{"compound": "F4̄3m YPtSb (110) contacted by Fm3̄m Pb (111)", "method": "ML-r2SCAN+rVV10 with HSE06 band edges", "remark": "this method failed a lab check", "Φ_Bn [eV]": 0.74}
{"compound": "P4/mmm MnGa(101) on Fm-3m Na2S(111)", "method": "ML-r2SCAN+rVV10 with HSE06 band edges", "remark": "this method failed a lab check", "Φ_Bn [eV]": 1.54}
{"compound": "I4̄2m Zr₃GeO₈ (001) contacted by Fm3̄m InTe (100)", "method": "ML-r2SCAN+rVV10 with HSE06 band edges", "remark": "this method failed a lab check", "Φ_Bn [eV]": 1.52}
{"compound": "P63/mmc La(0001) on F-43m GaSb(111)A", "method": "ML-r2SCAN+rVV10 with HSE06 band edges", "remark": "this method failed a lab check", "Φ_Bn [eV]": 0.38}
{"compound": "P2₁/m V₂O₅ (001) contacted by P3̄m1 TiSe₂ (0001)", "method": "ML-r2SCAN+rVV10 with HSE06 band edges", "remark": "this method failed a lab check", "Φ_Bn [eV]": 0.35}
{"compound": "I4̄2d CuGaSe₂ (101) contacted by Fd3̄m HfMo₂ (111)", "method": "ML-r2SCAN+rVV10 with HSE06 band edges", "remark": "this method failed a lab check", "Φ_Bn [eV]": 0.50}
{"compound": "Pnma LaFeO₃ (110) contacted by Cmcm ZrSi₂ (010)", "method": "ML-r2SCAN+rVV10 with HSE06 band edges", "remark": "this method failed a lab check", "Φ_Bn [eV]": 1.26}
{"compound": "Pnma NdRhO₃ (100) contacted by P6₃/mmc Ru (101̄0)", "method": "ML-r2SCAN+rVV10 with HSE06 band edges", "remark": "this method failed a lab check; 4f levels left out", "Φ_Bn [eV]": 0.96}
{"compound": "F4̄3m SiGe (110) contacted by Pm3̄m CoGa (110)", "method": "ML-r2SCAN+rVV10 with HSE06 band edges", "remark": "this method failed a lab check", "Φ_Bn [eV]": 0.56}
{"compound": "Pnma Sr₃SiO (100) contacted by Pnma TiSi (001)", "method": "ML-r2SCAN+rVV10 with HSE06 band edges", "remark": "this method failed a lab check", "Φ_Bn [eV]": 0.68}
{"compound": "P6₃mc CdSe (101̄0) contacted by P6̄m2 MoP (101̄0)", "method": "ML-r2SCAN+rVV10 with HSE06 band edges", "remark": "this method failed a lab check", "Φ_Bn [eV]": 0.19}
{"compound": "P4/nmm ZrS(001) on P4/nmm BaHfN2(001), fit 2", "method": "ML-r2SCAN+rVV10 with HSE06 band edges", "remark": "this method failed a lab check", "Φ_Bn [eV]": 1.82}
{"compound": "C2/m NbTe2(10-1) on Cmc21 Ag2GeS3(100)", "method": "ML-r2SCAN+rVV10 with HSE06 band edges", "remark": "this method failed a lab check", "Φ_Bn [eV]": 0.70}
{"compound": "I4̄2d AgInS₂ (110) contacted by I4/mmm Pt₂Si (112)", "method": "ML-r2SCAN+rVV10 with HSE06 band edges", "remark": "this method failed a lab check", "Φ_Bn [eV]": 0.19}
{"compound": "P-6m2 WN(10-10) on Pnma YFeO3(110)", "method": "ML-r2SCAN+rVV10 with HSE06 band edges", "remark": "this method failed a lab check", "Φ_Bn [eV]": 0.81}
{"compound": "Pnma Pt3Ge2(001) on Pmc21 AlInN2(100) [wurtzite (11-20)]", "method": "ML-r2SCAN+rVV10 with HSE06 band edges", "remark": "this method failed a lab check", "Φ_Bn [eV]": 0.80}
{"compound": "Fm-3m Al(100) on Immm Sr2PdO3(001)", "method": "ML-r2SCAN+rVV10 with HSE06 band edges", "remark": "this method failed a lab check", "Φ_Bn [eV]": 0.51}
{"compound": "R3̄m MgB₉N (0001) contacted by Cmcm CaAg (001)", "method": "ML-r2SCAN+rVV10 with HSE06 band edges", "remark": "this method failed a lab check", "Φ_Bn [eV]": 1.01}
{"compound": "Fd3̄m Si (110) contacted by I4/mcm CuAl₂ (211)", "method": "ML-r2SCAN+rVV10 with HSE06 band edges", "remark": "this method failed a lab check", "Φ_Bn [eV]": 0.58}
{"compound": "P63/mmc ZrNi3(0001) on P21/c La2Si2O7(011)", "method": "ML-r2SCAN+rVV10 with HSE06 band edges", "remark": "this method failed a lab check", "Φ_Bn [eV]": 3.12}
{"compound": "Pmn2₁ Cu₂ZnSiS₄ (110) contacted by C2/m Ni₃Sn₄ (100)", "method": "ML-r2SCAN+rVV10 with HSE06 band edges", "remark": "this method failed a lab check", "Φ_Bn [eV]": 1.58}
{"compound": "Cmc2₁ Mg₂PN₃ (100) contacted by R3̄m Pt₃Te₄ (0001)", "method": "ML-r2SCAN+rVV10 with HSE06 band edges", "remark": "this method failed a lab check", "Φ_Bn [eV]": 4.38}
{"compound": "P2₁/c SrBiO₃ (011) contacted by P6₃/mmc Ti₂AlC (0001)", "method": "ML-r2SCAN+rVV10 with HSE06 band edges", "remark": "this method failed a lab check", "Φ_Bn [eV]": -0.02}
{"compound": "Pbca ZnAs (001) contacted by R3̄m Bi (011̄2)", "method": "ML-r2SCAN+rVV10 with HSE06 band edges", "remark": "this method failed a lab check", "Φ_Bn [eV]": 0.71}
{"compound": "Fm3̄m Ar (100) contacted by Fm3̄m Al (100)", "method": "ML-r2SCAN+rVV10 with HSE06 band edges", "remark": "this method failed a lab check", "Φ_Bn [eV]": 3.70}
{"compound": "Fm-3m NbN(100) on P41212 SiO2(100)", "method": "ML-r2SCAN+rVV10 with HSE06 band edges", "remark": "this method failed a lab check", "Φ_Bn [eV]": 3.13}
{"compound": "Fm3̄m LiH (100) contacted by Fm3̄m Pb (111)", "method": "ML-r2SCAN+rVV10 with HSE06 band edges", "remark": "this method failed a lab check", "Φ_Bn [eV]": 2.02}
{"compound": "Fm-3m Pd(100) on P21/c HfO2(11-1)", "method": "ML-r2SCAN+rVV10 with HSE06 band edges", "remark": "this method failed a lab check", "Φ_Bn [eV]": 2.58}
{"compound": "P4₂/mnm SnO₂ (101) contacted by Pm3̄m CoAl (110)", "method": "ML-r2SCAN+rVV10 with HSE06 band edges", "remark": "this method failed a lab check", "Φ_Bn [eV]": -0.16}
{"compound": "Pm-3n V3Si(110) on P63mc GaN(11-20)", "method": "ML-r2SCAN+rVV10 with HSE06 band edges", "remark": "this method failed a lab check", "Φ_Bn [eV]": 0.95}
{"compound": "P312 SrGeTeO₆ (112̄2) contacted by P6₃/mmc Ti₂AlN (0001)", "method": "ML-r2SCAN+rVV10 with HSE06 band edges", "remark": "this method failed a lab check", "Φ_Bn [eV]": 0.86}
{"compound": "F4̄3m AlP (100) contacted by Pm3̄m RuAl (110)", "method": "ML-r2SCAN+rVV10 with HSE06 band edges", "remark": "this method failed a lab check", "Φ_Bn [eV]": 0.97}